A fitted model's guesses for real and hypothetical materials.

[ML-r2SCAN, against HSE06's band edges] tetragonal CuGaSiTe₄ (I-4, #82), Bi atom occupying a Te lattice site: defect's deepest level, from the nearer band edge = 0.56 eV
[ML-r2SCAN, against HSE06's band edges] hexagonal Mg₉Zn₃Sn₂Pt₂Se₂₀ (P6₁, #169), Ag at an interstitial site: defect's deepest level, from the nearer band edge = 0.343 eV
[ML-r2SCAN+rVV10, against HSE06's band edges] tetragonal Ag₂MgGeSe₄ (I-4, #82), Fe atom occupying a Se lattice site: defect's deepest level, from the nearer band edge = 0.56 eV
[ML-r2SCAN, against HSE06's band edges] Ca5VP4 (P3m1), interstitial H: defect's deepest level, from the nearer band edge = 0.461 eV
[ML-r2SCAN, against HSE06's band edges] monoclinic Cu₂ZnSiS₄ (Pc, #7), Ge at an interstitial site: defect's deepest level, from the nearer band edge = 1.38 eV
[ML-r2SCAN, against HSE06's band edges] tetragonal LaZnPO (P4/nmm, #129), H at an interstitial site: defect's deepest level, from the nearer band edge = 0.222 eV
[ML-r2SCAN+rVV10, against HSE06's band edges] monoclinic Mg₂SnGeP₄ (Pc, #7), Ir atom occupying a Ge lattice site: defect's deepest level, from the nearer band edge = 0.98 eV
[ML-r2SCAN, against HSE06's band edges] monoclinic KLuW₂O₈, N atom occupying an O lattice site: defect's deepest level, from the nearer band edge = 2.04 eV